{"compound": "α-W(111)/NaLuS2(10-14)", "method": "ML-r2SCAN+rVV10 with HSE06 band edges", "remark": "this method failed a lab check", "electron barrier [eV]": 0.65}